Estimated by a model fitted to DFT

We ran estimated HSE06 on a Cu atom at an interstitial site beside an As atom occupying a Mo site in bulk 2H-MoS2 and found that its pair binding energy at total charge 0 is 0.82 eV.

When the Na_Hf-W_Hf pair in polar orthorhombic HfO2 [Pca21] is calculated with ML-HSE06, the binding energy (positive if they attract) (Na_Hf(-3) + W_Hf(-4) → Na_Hf–W_Hf(-7)) is -1.39 eV.

When a complex of Y at a Zr site and a Cr atom at an interstitial site in monoclinic ZrO2 [P21/c] is calculated with ML-HSE06, the charge-conserving binding energy for Y_Zr(-1) + Cr_i(+3) → Y_Zr–Cr_i(+2) is 0.84 eV.

We ran ML-estimated HSE06 on As on Ga's site next to Fe on In's site in crystalline InGaZnO4, with Ga and Zn ordered in rows and found that its energy lowering upon pairing, As_Ga(+2) + Fe_In(-1) → As_Ga–Fe_In(+1) is 0.72 eV.

We ran ML-estimated HSE06 on the Ca_In-V_O pair in bixbyite In2O3 [Ia-3] and found that its complex binding energy with E_F at mid-gap is 1.02 eV.

When interstitial C next to interstitial Cl in diamond is calculated with ML-estimated HSE06, the fixed-charge binding energy for C_i(0) + Cl_i(+1) → C_i–Cl_i(+1) is 3.74 eV.

We ran ML-hybrid DFT (HSE06) on a defect pair of a fluorine interstitial defect and a vanadium interstitial defect in diamond cubic Si [Fd-3m] and found that its pairing energy for neutral defects (positive if bound) is 1.82 eV.

When an interstitial Li atom in the first coordination shell of the Cl_i defect in wurtzite AlN is calculated with ML-predicted HSE06, the pair binding energy at total charge 0 is 1.06 eV.

We ran ML-estimated HSE06 on one Be atom in place of a host Al atom with the Cr_i defect as its nearest neighbour in corundum (Al2O3) and found that its complex binding energy for total charge +2 is 2.43 eV.

When the nearest-neighbour configuration of an interstitial Li atom and the N_C substitutional defect in 3C-SiC is calculated with ML-estimated HSE06, the energy released by the reaction N_C(+1) + Li_i(+1) + 2 e⁻ → N_C–Li_i(0) is -0.25 eV.

When Na on Be's site next to a vacancy of Be in α-BeO is calculated with ML-HSE06, the binding energy of the pair in charge state +1 is 1.96 eV.

We ran ML-estimated HSE06 on an interstitial O atom and La on the Cd sublattice on neighbouring sites in zinc-blende CdTe and found that its association energy for La_Cd(+1) + O_i(0) → La_Cd–O_i(+1) is 0.3 eV.

We ran ML-predicted HSE06 on the nearest-neighbour pair of Zn at a site normally held by Si and one N atom in an interstitial position in low quartz (SiO2) and found that its binding energy evaluated at the conduction band's bottom is -1.53 eV.

When the first-neighbour pair formed by Cd at a site normally held by Si and O at an interstitial site in β-Si3N4 is calculated with ML-HSE06, the energy released by the reaction Cd_Si(0) + O_i(0) → Cd_Si–O_i(0) is 0.94 eV.

We ran ML-estimated HSE06 on the Al_Si-W_Ge pair in zinc-blende SiGe (an ordered alloy) and found that its binding energy of the neutral pair is 1.4 eV.

We ran ML-estimated HSE06 on one P atom in place of a host N atom adjacent to substitutional Y on the Ga site in wurtzite GaN [P63mc] and found that its binding energy (positive if they attract) (P_N(0) + Y_Ga(0) → P_N–Y_Ga(0)) is -0.44 eV.

When the C_i-Li_i pair in h-BN [P63/mmc] is calculated with ML-HSE06, the binding energy of the neutral pair is 3.66 eV.

We ran ML-HSE06 on the 1NN complex of the Ga-on-Al substitution with Lu at a site normally held by Al in zinc-blende AlAs [F-43m] and found that its binding energy of the 0 complex is 0.02 eV.